## amorphous Si60Al40 oxynitride with 47% N
ML-r2SCAN results
remark: a learned potential made the glass
static dielectric constant: 8

## a-SiLaTaON (29.9 at.% Si, 4.3 at.% La, 1.8 at.% Ta, 50.6 at.% O and 13.4 at.% N)
ML-r2SCAN results
remark: a learned potential made the glass
predicted gap with tail states: 3.2 eV

## Pt$_3$Fe on top of HfSiO$_4$
ML-r2SCAN results
remark: a learned potential made the glass; this method failed a lab check
effective work function: 5.3 eV

## a-Te$_{0.87}$Ta$_{0.13}$O$_{2.06}$
ML-r2SCAN results
remark: a learned potential made the glass
static dielectric constant: 24

## Cr3(PO4)2(OH)2 (P21/c)
ML-HSE06 results
electronic permittivity: 3.1

## Hf$_2$NbTe$_2$ (0001) (R$\bar{3}$m)
ML-r2SCAN results
work function: 4.5 eV

## PdGe/β-Ga$_2$O$_3$ ($\bar{2}$01) metal-semiconductor junction
ML-r2SCAN results
interface energy: 1.4 J/m²

## AlNi$_6$Zr (P4/mbm)
ML-r2SCAN results
shear modulus: 89 GPa

## W (110)/AlF$_3$ (10$\bar{1}$0) (rhombohedral trifluoride structure)
ML-r2SCAN+rVV10 with HSE06 band edges results
electron barrier: 3.4 eV

## P-3m1 CaZn2As2(10-11) on I41/a ZrGeO4(001)
ML-r2SCAN+rVV10 results
remark: this method failed a lab check
work of separation: 0.6 J/m²

## HgKNdPo$_3$ (010) (Cmcm)
ML-r2SCAN+rVV10 results
surface energy: 0.3 J/m²

## BeP$_4$Si$_2$Sr (I$\bar{4}$)
ML-r2SCAN results
static dielectric constant: 15